Estimates from a network trained on simulations for materials that may not exist (not first-principles results).

ML-r2SCAN+rVV10 run on amorphous As25Si11Te64 (remark: a learned potential made the glass) finished: modulus of elasticity = 18.4 GPa
ML-r2SCAN+rVV10 run on BaMgSnAs2 [Cmc21], (100) surface finished: surface formation energy = 0.70 J/m²
ML-r2SCAN run on tetragonal AuCu2GeS4 [No. 121] finished: predicted band gap Eg = 0.00 eV
ML-r2SCAN with HSE06 band edges run on Y2In on GaN(000-1) (remark: this method failed a lab check) finished: electron injection barrier = 0.55 eV